# Properties predicted by machine learning for materials that may not exist (not calculations)

triclinic Li2Sm3O5 (10-3) surface in P-1 | ML-r²SCAN+U+rVV10 (remark: 4f levels left out) | E_vac − E_VBM: 2.9 eV
rhombohedral CaLa6Y12 in R-3 | ML-r²SCAN, from the Fermi surface | average Drude plasma frequency: 1.5 eV
AgMg(110)–TaN-terminated TaN(0001) (ε-TaN type) interface | ML-r²SCAN+rVV10 (remark: this method failed a lab check) | interfacial cleavage energy: 2.1 J/m2
triclinic Sb(SH)S in P1, Sb vacancy migration, ion charge: 3, path: the easiest | ML-r²SCAN on a learned potential's paths | diffusion barrier: 0.7 eV
cubic MgAu in Pm-3m | ML-r2SCAN | r2SCAN plasma frequency: 9.1 eV
P42/nmc HfO2(100)/P-3m1 CaZn2As2(0001) | ML-r²SCAN+rVV10 (remark: this method failed a lab check) | work of separation (WoS): 1.1 J/m2
Na0.5Ag0.5NbO3/BiAlO3 on LaAl0.75In0.25O3(001) | an ML model of a dielectric-dependent hybrid + SOC (remark: this method failed a lab check) | conduction band offset of BiAlO3 with respect to Na0.5Ag0.5NbO3: 0.3 eV
tetragonal PuOI in P4/nmm | ML-r²SCAN+rVV10 | rigidity modulus: 23 GPa
ScRh on GaN(0001) | ML-r2SCAN | interfacial energy: 1.2 J/m2
cubic GeSi in F-43m, Fe replacing Si | ML-HSE06 (remark: further charges may be stable) | trap level Et − Ev (0/-): 0.6 eV
tetragonal FePt6Bi in P4/mmm | ML-r2SCAN | ΔEf: -0.1 eV atom⁻¹
rhombohedral KNdS2 in R-3m, Ba replacing K, in the growth that favours it most | ML-r²SCAN+rVV10 with HSE06 band edges (remark: further charges may be stable) | defect formation energy with EF halfway between the VBM and CBM: -1.1 eV